Estimates for ideal, clean interfaces

Sr2Si(100) [Pnma] deposited on Rb2PtC2(11-20) [P-3m1] | ML-estimated r2SCAN+rVV10 | W_sep: 0.74 J/m^2
Pt2Si(100) [I4/mmm] deposited on TaS2(0001) [P63/mmc] | ML-estimated r2SCAN+rVV10 | W_sep: 1.13 J/m^2
Ga(001) [Cmce] deposited on Hf(10-10) [P63/mmc] | ML-estimated r2SCAN+rVV10 | W_sep: 3.09 J/m^2
Pm-3m LiTl(110) on P63/mmc Hf(10-10) | ML-estimated r2SCAN+rVV10 | W_sep: 2.14 J/m^2
ScPO4(100) [I41/amd] deposited on BaPdS2(010) [Cmcm] | ML-estimated r2SCAN+rVV10 | W_sep: 0.82 J/m^2
YCo5(0001) [P6/mmm] deposited on CsCuO(110) [Cmcm] | ML-estimated r2SCAN+rVV10 (remark: this method failed a lab check: work of separation) | W_sep: 0.53 J/m^2
BaSiO3(001) [P212121] deposited on NaI(100) [Fm-3m] | ML-estimated r2SCAN+rVV10 | W_sep: 0.48 J/m^2
La2BiO2(103) [I4/mmm] deposited on ZrN(100) [Fm-3m] | ML-estimated r2SCAN+rVV10 | W_sep: 1.52 J/m^2